Surrogate-model predictions

1. ceria (CeO2) [Fm-3m], F on O's site next to Li on Ce's site: surrogate HSE06 binding energy for F(O)^{+} + Li(Ce)^{+} ⇌ (F(O)-Li(Ce))^{2+} (positive means attraction) 0.41 eV